{"compound": "ZnCaBaAs2", "space_group": "No. 36", "method": "ML-r2SCAN+rVV10 shifted to the HSE06 gap", "predicted E_onset − Eg [eV]": 0.393}
{"compound": "Sn2MnTiScHf", "space_group": "No. 129", "method": "ML-r²SCAN", "spin polarization of the density of states at the Fermi level [%]": -10}